Output of a DFT surrogate for possibly hypothetical materials (not first-principles results):

At the ML-HSE06+SOC level, GaAs0.1875Sb0.8125/In0.1875Al0.3125Ga0.5As0.8125P0.1875 on InAs0.875P0.125(001) (remark: this method failed a lab check) shows an electron barrier from the first layer into the second of -0.15 eV. According to ML-HSE06+SOC, the InAsP (87.5% P)–InGaAs (62.5% In) heterointerface grown on In₀.₇₅Ga₀.₂₅As(001) (remark: this method failed a lab check) has an electron barrier from the first layer into the second of -0.35 eV. At the ML-HSE06+SOC level, the AlGaSb (31.25% Al)–GaSb heterointerface grown on InP(001) (remark: this method failed a lab check) shows an electron barrier from the first layer into the second of -0.04 eV. At the ML-HSE06+SOC level, the GaAs–In₀.₅Ga₀.₅As₀.₂₅Sb₀.₇₅ heterointerface grown on GaAs(001) (remark: this method failed a lab check) shows an electron barrier from the first layer into the second of -0.14 eV. According to ML-HSE06+SOC, the InGaP (62.5% In)–SiGe (81.25% Ge) heterointerface grown on Si(110) (remark: this method failed a lab check) has an electron barrier from the first layer into the second of -0.05 eV. According to ML-HSE06+SOC, the InGaAs (31.25% In)–Al₀.₇₅Ga₀.₂₅As₀.₈₁₂₅P₀.₁₈₇₅ heterointerface grown on InP(001) (remark: this method failed a lab check) has an electron barrier from the first layer into the second of 0.57 eV. At the ML-HSE06+SOC level, the ZnSe–In₀.₆₂₅Ga₀.₃₇₅As₀.₆₂₅Sb₀.₃₇₅ heterointerface grown on GaAs(001) (remark: this method failed a lab check) shows an electron barrier from the first layer into the second of -0.43 eV. At the ML-HSE06+SOC level, In0.6875Ga0.3125P/In0.3125Ga0.6875As0.3125P0.6875 on InP(110) (remark: this method failed a lab check) shows an electron barrier from the first layer into the second of -0.09 eV. At the ML-HSE06+SOC level, the SiGe (93.75% Ge)–Si heterointerface grown on Si₀.₉₆₈₇₅Sn₀.₀₃₁₂₅(001) (remark: this method failed a lab check) shows an electron barrier from the first layer into the second of -0.45 eV. At the ML-HSE06+SOC level, the AlP–In₀.₂₅Ga₀.₇₅As₀.₃₁₂₅P₀.₆₈₇₅ heterointerface grown on GaAs(001) (remark: this method failed a lab check) shows an electron barrier from the first layer into the second of 0.46 eV. At the ML-HSE06+SOC level, the InAs–In₀.₂₅Ga₀.₇₅As₀.₃₇₅Sb₀.₆₂₅ heterointerface grown on InP(001) (remark: this method failed a lab check) shows an electron barrier from the first layer into the second of 0.60 eV. According to ML-HSE06+SOC, the InAsP (68.75% P)–In₀.₇₅Al₀.₂₅As₀.₅₆₂₅P₀.₄₃₇₅ heterointerface grown on InP(110) (remark: this method failed a lab check) has an electron barrier from the first layer into the second of 0.19 eV.